# Learned estimates of DFT results for real and hypothetical materials

Cs2RuO2As4 (C2/m) by ML-r2SCAN with spin–orbit coupling → r2SCAN band gap with spin-orbit coupling 1.20 eV
K3H2I (No. 18) by ML-r2SCAN with spin–orbit coupling → r2SCAN band gap with spin-orbit coupling 4.08 eV
Rb2C3O3N3H (P-1) by ML-r2SCAN with spin–orbit coupling → r2SCAN band gap with spin-orbit coupling 4.84 eV
VOF3 (I41/a) by ML-r2SCAN with spin–orbit coupling → r2SCAN band gap with spin-orbit coupling 3.58 eV
Ba2BiH (No. 129) by ML-r2SCAN with spin–orbit coupling → r2SCAN band gap with spin-orbit coupling 0.54 eV
CdH6C5Br2O3 (P63/mmc) by ML-r2SCAN with spin–orbit coupling → r2SCAN band gap with spin-orbit coupling 3.57 eV
Li4Al3Ge3O12Cl sodalite by ML-r2SCAN with spin–orbit coupling → r2SCAN band gap with spin-orbit coupling 4.99 eV
C22H24Cd2N10O12Se2 (No. 2) by ML-r2SCAN with spin–orbit coupling → r2SCAN band gap with spin-orbit coupling 2.97 eV
Ba3LaSc2Au3Se9 (No. 11) by ML-r2SCAN with spin–orbit coupling → r2SCAN band gap with spin-orbit coupling 0.80 eV
MgSc2O4 (No. 91) by ML-r2SCAN with spin–orbit coupling → r2SCAN band gap with spin-orbit coupling 4.84 eV
antimony mononitride (No. 19) by ML-r2SCAN with spin–orbit coupling → r2SCAN band gap with spin-orbit coupling 1.15 eV
LaAl3C3 (No. 146) by ML-r2SCAN with spin–orbit coupling → r2SCAN band gap with spin-orbit coupling 0.68 eV
CH8N3O4AsSe (No. 15) by ML-r2SCAN with spin–orbit coupling → r2SCAN band gap with spin-orbit coupling 4.01 eV
LaRhSeO6 (No. 163) by ML-r2SCAN with spin–orbit coupling → r2SCAN band gap with spin-orbit coupling 2.05 eV
CsRbNaH3 (No. 11) by ML-r2SCAN with spin–orbit coupling → r2SCAN band gap with spin-orbit coupling 3.22 eV
C17H13NOS2 (P-1) by ML-r2SCAN with spin–orbit coupling → r2SCAN band gap with spin-orbit coupling 2.42 eV
Sc(BH3)Cl3 (No. 2) by ML-r2SCAN with spin–orbit coupling → r2SCAN band gap with spin-orbit coupling 3.67 eV
Hg9W6Se2SO30 (P-1) by ML-r2SCAN with spin–orbit coupling → r2SCAN band gap with spin-orbit coupling 2.19 eV
Li4RhCl7 (F-43m) by ML-r2SCAN with spin–orbit coupling → r2SCAN band gap with spin-orbit coupling 1.91 eV
Cs2Tl3F5 (No. 12) by ML-r2SCAN with spin–orbit coupling → r2SCAN band gap with spin-orbit coupling 3.00 eV
BaGa2Se4 (No. 66) by ML-r2SCAN with spin–orbit coupling → r2SCAN band gap with spin-orbit coupling 2.23 eV
TlSbSeS (P-1) by ML-r2SCAN with spin–orbit coupling → r2SCAN band gap with spin-orbit coupling 0.98 eV
V12H8Br6O3 (P-1) by ML-r2SCAN with spin–orbit coupling → r2SCAN band gap with spin-orbit coupling 1.08 eV
BaMn2AsP (No. 107) by ML-r2SCAN with spin–orbit coupling → r2SCAN band gap with spin-orbit coupling 0.54 eV